Machine-learning estimates, not calculations

formula, functional, remark, W_sep [J/m²]
Fd-3m MgCu2(100) on R-3c Ga2O3(10-11), ML-predicted r2SCAN+rVV10, this method failed a lab check: work of separation, 2.67
cubic ScAl3(110)/hexagonal VB2(10-11) junction, ML-predicted r2SCAN+rVV10, -, 2.87
Fm-3m AcH2(111) on P-3m1 Rb2PtC2(10-10), ML-predicted r2SCAN+rVV10, this method failed a lab check: work of separation, 0.21
orthorhombic Sr2Nb2O7(010)/orthorhombic Ag2SO4(011) junction, ML-predicted r2SCAN+rVV10, -, 0.84
cubic PtP2(100)/cubic BaZrO3(100) junction, ML-predicted r2SCAN+rVV10, -, 1.23
Ru(0001) bonded to rhombohedral trifluoride-structured AlF3(01−12), ML-predicted r2SCAN+rVV10, this method failed a lab check: a work of adhesion's change between two substrates, 0.45
hexagonal NbN(10-10)/rhombohedral NaRhO2(0001) junction, ML-predicted r2SCAN+rVV10, this method failed a lab check: work of separation, 0.99
cubic Ca(110)/tetragonal Na2HgO2(110) junction, ML-predicted r2SCAN+rVV10, this method failed a lab check: work of separation, 1.94